Calculated results with some random noise added

Within approximate HSE06, the Ca_Hf–Cu_i pair in monoclinic hafnium oxide (space group P2_1/c) is found to have a (2+/+) level relative to the valence band maximum of 0.56 eV.